crystal  symmetry  method  remark  result
P63/mmc InSe(0001) on Pbcn CaNb2O6(010)  -  ML-r2SCAN+rVV10  this method failed a lab check  work of separation (WoS) 0.29 J/m2
Al5CuSe4S4  I4mm  ML-r2SCAN  -  hole effective mass 4.0 m0
amorphous Sb36Hf32Ta32 oxide  -  ML-r2SCAN+rVV10  a learned potential made the glass  Young's modulus 98 GPa
P-3m1 Ge2Sb2Te5(0001) on P63/mmc WS2(0001)  -  ML-r2SCAN+rVV10  this method failed a lab check  work of separation (WoS) 0.29 J/m2
1L ZrS$_3$/VN(100) interface  -  ML-r2SCAN+rVV10 with HSE06 band edges  this method failed a lab check  Φ$_{Bn}$ 0.03 eV
amorphous Zr57La39Co4 oxide  -  ML-r2SCAN+rVV10  a learned potential made the glass  energy of formation -3.67 eV/atom
Ba$_{2}$O$_{7}$Tc$_{2}$Zn  P$\bar{4}$2$_{1}$m  ML-r2SCAN, quasi-harmonic to first order  -  mean linear thermal expansion coefficient at room temperature from r2SCAN 7.9 ppm/°C
AgMg(110) on V-ended V3Si(111) (A15 structure)  -  ML-r2SCAN+rVV10  this method failed a lab check  interfacial cleavage energy 2.49 J/m2